Rough figures, taken from calculations and perturbed at random

## 4H-SiC, Ga_{Si}–Ge_{Si} pair
approximate HSE results
complex binding energy (E_F at the CBM, energy cost of separating the pair): 0.32 eV

## m-HfO₂, Ca_{Hf}–Ta_{Hf} pair
approximate HSE results
remark: the host may rearrange around Ca_Hf–Ta_Hf(+1); the host may rearrange around Ca_Hf(0)
complex binding energy ((Ca_{Hf}–Ta_{Hf}) (q = +1) from Ca_{Hf} (q = 0) + Ta_{Hf} (q = +1), energy cost of separating the pair): 0.01 eV

## diamond cubic Si in Fd-3m, C on Si's site next to interstitial H
approximate HSE results
(+/0) defect level above the top of the valence band: -0.26 eV

## wurtzite GaN, As_{N}–O_{N} pair
approximate HSE results
complex binding energy (E_F at the VBM, energy cost of separating the pair): 0.06 eV

## 2H-AlN, Be_{Al}–Ge_{Al} pair
approximate HSE results
complex binding energy ((Be_{Al}–Ge_{Al}) (q = +1) from Be_{Al} (q = 0) + Ge_{Al} (q = +1), energy cost of separating the pair): 0.37 eV

## monoclinic ZrO₂ in P2₁/c, monoclinic, Sc_{Zr}–Hᵢ pair
approximate HSE results
complex binding energy (neutral pair from neutral constituents, energy cost of separating the pair): 4.54 eV

## theta-Al₂O₃, N_{O}–Hᵢ pair
approximate HSE results
complex binding energy ((N_{O}–Hᵢ) (q = 0) from N_{O} (q = -1) + Hᵢ (q = +1), energy cost of separating the pair): 2.33 eV

## fluorite-type NiSi₂, vacancy-mediated boron diffusion on the silicon sublattice
approximate r²SCAN results
E_m (3D): 1.63 eV

## zinc-blende SiGe in F-43m, P on Ge's site next to P on Si's site, an ordered alloy
approximate HSE results
remark: P_Ge–P_Si can rearrange into a lower defect
(+/0) defect level above the top of the valence band: 0.38 eV

## HfZrO4 in Pc, F on O's site next to La on Hf's site, an ordered alloy
approximate HSE results
complex binding energy ((F_{O}–La_{Hf}) (q = -1) from F_{O} (q = 0) + La_{Hf} (q = -1), energy cost of separating the pair): 0.91 eV

## wurtzite ZnO in P63mc, S on O's site next to a vacancy of Zn
approximate HSE results
remark: S_O–v_Zn(+4) can rearrange into a lower defect; S_O–v_Zn(+4) may not be converged; S_O–v_Zn can rearrange into a lower defect; the host may rearrange around S_O(+2)
complex binding energy ((S_{O}–V_{Zn}) (q = +4) from S_{O} (q = +2) + V_{Zn} (q = +1) + h⁺, energy cost of separating the pair): 5.86 eV

## beta-Si₃N₄, Al_{Si}–C_{Si} pair
approximate HSE results
remark: the host may rearrange around Al_Si–C_Si(+1)
complex binding energy ((Al_{Si}–C_{Si}) (q = +1) from Al_{Si} (q = 0) + C_{Si} (q = +1), energy cost of separating the pair): 0.66 eV

## BN in F4̄3m, cubic, Be_{B}–S_{N} pair
approximate HSE results
complex binding energy (E_F at the VBM, energy cost of separating the pair): 0.7 eV

## low quartz (SiO₂), C_{O} defect
approximate HSE results
(−/2−) defect level above the top of the valence band: 6.05 eV

## zincblende GaAs in F4̄3m, cubic, S_{As}–V_{As} pair
approximate HSE results
remark: S_As–v_As(-1) can rearrange into a lower defect; the host may rearrange around S_As–v_As(-1); S_As–v_As can rearrange into a lower defect; v_As can rearrange into a lower defect
complex binding energy ((S_{As}–V_{As}) (q = -1) from S_{As} (q = +1) + V_{As} (q = -1) + e⁻, energy cost of separating the pair): 0.61 eV

## hexagonal La₂O₃ in P3̄m1, trigonal, V_{O} defect
approximate HSE results
(2+/+) defect level above the top of the valence band: 3.49 eV

## cubic Y2O3 in Ia-3, F on O's site next to Zr on Y's site
approximate HSE results
(−/2−) defect level below the bottom of the conduction band: -0.31 eV

## bixbyite In2O3 in Ia-3, F on O's site next to a vacancy of In
approximate HSE results
remark: the host may rearrange around F_O–v_In(+2); the host may rearrange around F_O–v_In(+1)
(2+/+) defect level above the top of the valence band: 0.61 eV

## rutile GeO2 in P42/mnm, As on Ge's site next to a vacancy of O
approximate HSE results
(3+/+) defect level above the top of the valence band: 1.59 eV

## BeO in P63mc, Ni migration by the vacancy mechanism, wurtzite, on Be's site, paired with a vacancy of Be, charge -2, unpaired electrons: 2
approximate HSE results
migration energy in the (0 0 1) plane: 1.85 eV

## alpha-CaF₂, Na_{Ca}–Y_{Ca} pair
approximate HSE results
complex binding energy (neutral pair from neutral constituents, energy cost of separating the pair): 8.6 eV

## Ga2O3 in C2/m, Al migration by the vacancy mechanism, β-phase, on Ga's site, paired with a vacancy of Ga, charge -3
approximate HSE results
remark: r2SCAN's barrier changed by -0.31 eV from the smaller supercell to the larger, so it may not be converged in the cell's size
migration energy along [0 1 0]: 2.33 eV

## α-Ge, Ga_{Ge}–Sn_{Ge} pair
approximate HSE results
complex binding energy (neutral pair from neutral constituents, energy cost of separating the pair): -0.11 eV

## rutile SnO₂ in P4₂/mnm, tetragonal, N_{O} defect
approximate HSE results
remark: N_O(+4) may not be converged; the host may rearrange around N_O(+4)
(4+/0) defect level below the bottom of the conduction band: 2.49 eV

## fcc Ir, vacancy-mediated magnesium diffusion on the iridium sublattice
approximate r²SCAN results
E_m (3D): 2.89 eV

## InGaZnO₄ in P2/m, monoclinic, Al_{Ga}–Fᵢ pair, an ordered alloy
approximate HSE results
remark: Al_Ga–F_i can rearrange into a lower defect; F_i can rearrange into a lower defect
complex binding energy ((Al_{Ga}–Fᵢ) (q = -1) from Al_{Ga} (q = 0) + Fᵢ (q = -1), energy cost of separating the pair): 0.25 eV

## C in Fd-3m, Al on C's site next to S on C's site
approximate HSE results
complex binding energy (neutral pair from neutral constituents, energy cost of separating the pair): 3.67 eV

## hcp Ti, vacancy-mediated copper diffusion on the titanium sublattice
approximate r²SCAN results
migration energy in the (0 0 1) plane: 1.13 eV